# ML estimates

According to ML-r2SCAN+SOC, C13H16F3AgO [#164] has a r²SCAN energy gap with spin-orbit interaction of 3.73 eV.

According to ML-r2SCAN+SOC, K2Ag2SnS4 [#13] has a r²SCAN energy gap with spin-orbit interaction of 1.69 eV.

At the ML-r2SCAN+SOC level, CsPCl4 [#12] shows a r²SCAN energy gap with spin-orbit interaction of 3.76 eV.

At the ML-r2SCAN+SOC level, Ca2GeGa2O7 [#113] shows a r²SCAN energy gap with spin-orbit interaction of 3.91 eV.

According to ML-r2SCAN+SOC, RbAc(NH2)4 [#15] has a r²SCAN energy gap with spin-orbit interaction of 2.73 eV.

According to ML-r2SCAN+SOC, SrFe2S4 [I422] has a r²SCAN energy gap with spin-orbit interaction of 1.18 eV.

At the ML-r2SCAN+SOC level, AcTiNbO6 [#163] shows a r²SCAN energy gap with spin-orbit interaction of 3.70 eV.

At the ML-r2SCAN+SOC level, K4Gd3GaGe4S12 [#12] shows a r²SCAN energy gap with spin-orbit interaction of 1.65 eV.

According to ML-r2SCAN+SOC, Rb4Np3PuS8 [#166] has a r²SCAN energy gap with spin-orbit interaction of 0.36 eV.

At the ML-r2SCAN+SOC level, Na4Y3ScS8 [R-3m] shows a r²SCAN energy gap with spin-orbit interaction of 2.40 eV.

At the ML-r2SCAN+SOC level, AuTeBr8 [#2] shows a r²SCAN energy gap with spin-orbit interaction of 0.97 eV.

According to ML-r2SCAN+SOC, C15H13IN2OZn [C2/m] has a r²SCAN energy gap with spin-orbit interaction of 2.23 eV.

According to ML-r2SCAN+SOC, Cu2ReCl6 [P321] has a r²SCAN energy gap with spin-orbit interaction of 1.13 eV.

At the ML-r2SCAN+SOC level, PbLi2CP2O6 [#149] shows a r²SCAN energy gap with spin-orbit interaction of 3.71 eV.

According to ML-r2SCAN+SOC, TeOCN [#58] has a r²SCAN energy gap with spin-orbit interaction of 0.95 eV.

At the ML-r2SCAN+SOC level, Ta3TeBr6I [#156] shows a r²SCAN energy gap with spin-orbit interaction of 0.87 eV.

According to ML-r2SCAN+SOC, C4H10F2N6O4Ca [P21/c] has a r²SCAN energy gap with spin-orbit interaction of 5.31 eV.

According to ML-r2SCAN+SOC, Li2TcGaH6 [#8] has a r²SCAN energy gap with spin-orbit interaction of 2.54 eV.

At the ML-r2SCAN+SOC level, Tl2Hf(LaO3)2 [#166] shows a r²SCAN energy gap with spin-orbit interaction of 2.51 eV.

At the ML-r2SCAN+SOC level, PbSrF6 [#67] shows a r²SCAN energy gap with spin-orbit interaction of 3.60 eV.

According to ML-r2SCAN+SOC, ordered AgCl0.75Br0.25 [#121] has a r²SCAN energy gap with spin-orbit interaction of 1.42 eV.

According to ML-r2SCAN+SOC, CsGaSe3 [#14] has a r²SCAN energy gap with spin-orbit interaction of 2.14 eV.

At the ML-r2SCAN+SOC level, Cs2CeCl8 [#12] shows a r²SCAN energy gap with spin-orbit interaction of 1.51 eV.

According to ML-r2SCAN+SOC, Ca2CdSbAs [#36] has a r²SCAN energy gap with spin-orbit interaction of 0.79 eV.